Neural-network predictions (not simulated directly)

1. amorphous Y0.7Al0.3O1.5 on monolayer WSe2: ML-r2SCAN with hybrid band edges (remark: a learned potential made the glass; this method failed a lab check) electron barrier 2.58 eV
2. R3̄m RbTbS₂(101̄1) on a C2/c Nb₂O₅(111) substrate: ML-r2SCAN+rVV10 with HSE06 band edges (remark: 4f levels left out) valence offset (film less substrate) 2.35 eV
3. monolayer WSi2N4 on Mo(110): ML-r2SCAN+rVV10 with HSE06 band edges (remark: this method failed a lab check) electron barrier 0.34 eV
4. interface between Pd₃B and ZnTe(001): ML-r2SCAN with HSE06 band edges (remark: this method failed a lab check) electron barrier 1.26 eV